# Approximate values from a learned model for known or invented materials

We ran ML-r²SCAN+rVV10 on Sb3OS3 in P-1 and found that its B0 is 23.8 GPa.
We ran ML-r2SCAN meta-GGA on cubic Hf3ScSi4B4 in P-43m, cubic and found that its predicted band gap is 0.00 eV.
We ran ML-r2SCAN meta-GGA on the (111) surface of HfMnO3 in Pma2 and found that its VBM depth below vacuum is 4.64 eV.
When the (S_Ga + Ga_S) defect complex in orthorhombic Er3GaS6 in Pnnm, orthorhombic (charge: 0) is calculated with ML-r²SCAN+rVV10, the defect formation energy E_form of a closely spaced antisite pair is 3.82 eV.
When AlAs0.9375P0.0625/In0.125Al0.75Ga0.125As0.625P0.375 on GaAs(001) is calculated with ML-HSE06+SOC (remark: this method failed a lab check), the ΔEc (In0.125Al0.75Ga0.125As0.625P0.375 relative to AlAs0.9375P0.0625) is 0.02 eV.
We ran ML-HSE06+SOC on the InGaP (In content 37.5%)/InP interface, coherently strained to (110)-oriented InAs (remark: this method failed a lab check) and found that its ΔEc (InP relative to In0.375Ga0.625P) is 0.10 eV.
When the (10-12) surface of hexagonal MnCoSi in P6_3/mmc, hexagonal is calculated with ML-r2SCAN meta-GGA, the work function is 4.59 eV.
When tetragonal Ti5Te4 (110) grown on hexagonal AlN (0001)A is calculated with ML-r²SCAN+rVV10 (remark: this method failed a lab check), the ideal work of separation is 1.72 J/m2.
We ran ML-r2SCAN meta-GGA on hexagonal Mg3V2O5 in P622, hexagonal and found that its effective mass of holes is 9.2 m_e.
When cubic CrHIrZn in F-43m, cubic is calculated with ML-r2SCAN meta-GGA, the heat of formation is -0.15 eV atom⁻¹.
When the Rh/β-Ga2O3 (-201) contact is calculated with ML-r²SCAN with HSE06 band edges (remark: this method failed a lab check), the n-type SBH is 1.07 eV.
We ran ML-r²SCAN+rVV10 on orthorhombic Sr3Y2Cu6Ni7Sn9 in Cmc2_1, orthorhombic and found that its predicted band gap is 0.00 eV.
We ran ML-r2SCAN meta-GGA on amorphous Si84La16 oxide (remark: a learned potential made the glass) and found that its formation energy is -3.04 eV atom⁻¹.
We ran ML-DFT (PBEsol) on the (101) surface of AlOF in P42/mmc and found that its VBM depth below vacuum is 8.26 eV.
We ran ML-r2SCAN meta-GGA on LiPdBi in F-43m and found that its predicted band gap is 0.00 eV.
When Mg0.0625Cd0.125Zn0.8125O/In0.1875Al0.8125N on GaN(10−10) is calculated with ML-HSE06+SOC (remark: this method failed a lab check), the ΔEv (Mg0.0625Cd0.125Zn0.8125O relative to In0.1875Al0.8125N) is 0.38 eV.